Estimated by a model fitted to DFT

{"compound": "LaSn3 (110) [Pm-3m] on Mo5Si3 (110) [I4/mcm]", "method": "ML-predicted r²SCAN+rVV10", "work of separation (WoS) [J m-2]": 2.64}
{"compound": "BN (0001) [P6_3/mmc] on CdTe (111)A [F-43m]", "method": "ML-predicted r²SCAN+rVV10", "work of separation (WoS) [J m-2]": 0.3}
{"compound": "N-terminated ε-TaN-type TaN (11−21) covered by Sr (111)", "method": "ML-predicted r²SCAN+rVV10", "remark": "this method has passed no lab check, and failed one on pairs that react", "interfacial cleavage energy [J m-2]": 2.33}
{"compound": "TaSi2 (10-10) [P6_422] on Al (111) [Fm-3m]", "method": "ML-predicted r²SCAN+rVV10", "work of separation (WoS) [J m-2]": 2.85}
{"compound": "ZrSi (010) [Cmcm] on IrSi (011) [Pnma]", "method": "ML-predicted r²SCAN+rVV10", "work of separation (WoS) [J m-2]": 2.8}
{"compound": "TiRu (100) [Pm-3m] on ZrO2 (111) [Fm-3m]", "method": "ML-predicted r²SCAN+rVV10", "remark": "this method failed a lab check: work of separation", "work of separation (WoS) [J m-2]": 2.67}
{"compound": "CoSn2 (110) [I4/mcm] on Sr3Ti2O7 (001) [I4/mmm]", "method": "ML-predicted r²SCAN+rVV10", "remark": "this method failed a lab check: work of separation", "work of separation (WoS) [J m-2]": 0.82}
{"compound": "LiC (112) [Immm] on Li2Te (111) [Fm-3m]", "method": "ML-predicted r²SCAN+rVV10", "work of separation (WoS) [J m-2]": 0.61}
{"compound": "P63/mmc WB2(0001) on P6/mmm YCu5(10-10)", "method": "ML-predicted r²SCAN+rVV10", "work of separation (WoS) [J m-2]": 3.57}
{"compound": "Ru (10-11) [P6_3/mmc] on 4H SiC (11-20)", "method": "ML-predicted r²SCAN+rVV10", "remark": "this method failed a lab check: work of separation", "work of separation (WoS) [J m-2]": 4.35}
{"compound": "Ti-terminated Ti2GaC (0001) covered by Zr (0001)", "method": "ML-predicted r²SCAN+rVV10", "remark": "this method has passed no lab check, and failed one on pairs that react", "interfacial cleavage energy [J m-2]": 4.07}
{"compound": "Ti6O (0001) [P-31c] on PdAs2 (100) [Pa-3]", "method": "ML-predicted r²SCAN+rVV10", "work of separation (WoS) [J m-2]": 3.69}
{"compound": "Fm-3m Ac(111) on Pbcn Mo2C(010)", "method": "ML-predicted r²SCAN+rVV10", "work of separation (WoS) [J m-2]": 3.42}
{"compound": "Pm-3m ZrRu(110) on I4/mcm Hf2Si(211)", "method": "ML-predicted r²SCAN+rVV10", "work of separation (WoS) [J m-2]": 3.99}
{"compound": "NbIr3 (110) [Pm-3m] on Mg (10-10) [P6_3/mmc]", "method": "ML-predicted r²SCAN+rVV10", "work of separation (WoS) [J m-2]": 3.96}
{"compound": "Pm-3m SrHg(100) on I4/mmm Th2N2Te(102)", "method": "ML-predicted r²SCAN+rVV10", "remark": "this method failed a lab check: work of separation", "work of separation (WoS) [J m-2]": 0.89}
{"compound": "AlF3 (11-20) [R-3c] on GeTe (11-20) [R3m]", "method": "ML-predicted r²SCAN+rVV10", "work of separation (WoS) [J m-2]": 0.3}
{"compound": "I4/mmm Sr2TiO4(001) on P4/mmm K2PdCl4(111)", "method": "ML-predicted r²SCAN+rVV10", "work of separation (WoS) [J m-2]": 0.31}
{"compound": "MoTe2 (001) [P2_1/m] on SiB3 (010) [Imma]", "method": "ML-predicted r²SCAN+rVV10", "remark": "this method failed a lab check: work of separation", "work of separation (WoS) [J m-2]": 0.59}
{"compound": "YSi2 (001) [I4_1/amd] on MnGa (001) [P4/mmm]", "method": "ML-predicted r²SCAN+rVV10", "work of separation (WoS) [J m-2]": 3.86}
{"compound": "Li-terminated LiAlO2 (101) covered by Hf (0001)", "method": "ML-predicted r²SCAN+rVV10", "remark": "this method failed a lab check: a work of adhesion's change between two substrates", "interfacial cleavage energy [J m-2]": 1.46}
{"compound": "Zr2InN (0001) [P6_3/mmc] on Ca4As2O (001) [I4/mmm]", "method": "ML-predicted r²SCAN+rVV10", "remark": "this method failed a lab check: work of separation", "work of separation (WoS) [J m-2]": 1.36}
{"compound": "Pm-3m Ti3AlN(110) on Pm-3m CsAu(100)", "method": "ML-predicted r²SCAN+rVV10", "remark": "this method failed a lab check: work of separation", "work of separation (WoS) [J m-2]": 1.65}
{"compound": "FePt (101) [P4/mmm] on V (110) [Im-3m]", "method": "ML-predicted r²SCAN+rVV10", "work of separation (WoS) [J m-2]": 5.15}